ML estimates for real and hypothetical materials:

| compound | space group | case | functional | result |
|---|---|---|---|---|
| Co2BeRu6 | P42/mnm | (110) surface | ML-DFT (r2SCAN) | adsorption energy of H by r2SCAN -0.72 eV |
| (102)-oriented orthorhombic ZrGeTe3 surface | #62 | - | an ML model of the study of adsorption in HSE06 (starting from r2SCAN's structures) | adsorption energy of O by HSE06 0.52 eV |
| (11-26)-oriented trigonal RhB2 surface | #165 | - | ML-RPBE | adsorption energy of N by RPBE -0.35 eV |
| (20-1)-oriented monoclinic Zr2Hf8N3 surface | #12 | - | an ML model of the study of adsorption in HSE06+D4 (starting from r2SCAN's structures) | adsorption energy of CO by HSE06+D4 -3.74 eV |
| (001)-oriented orthorhombic TiZrTe surface | #71 | - | ML-RPBE | adsorption energy of S by RPBE -2.07 eV |
| (01-14)-oriented trigonal ZrHf5C6 surface | #164 | - | ML-RPBE | adsorption energy of OH by RPBE -0.06 eV |
| (001)-oriented tetragonal Al2ZnMo surface | #119 | - | an ML model of the study of adsorption in HSE06 (starting from r2SCAN's structures) | adsorption energy of OH by HSE06 -0.86 eV |
| (115)-oriented tetragonal ordered Fe3Ga0.2In0.8 surface | #123 | - | ML-DFT (r2SCAN) | adsorption energy of N by r2SCAN -0.89 eV |